ML estimates for real and hypothetical materials (not calculations).

Ba3ScRu2O9 (P-3m1, #164) by ML-r²SCAN -> ΔE_f -2.53 eV atom⁻¹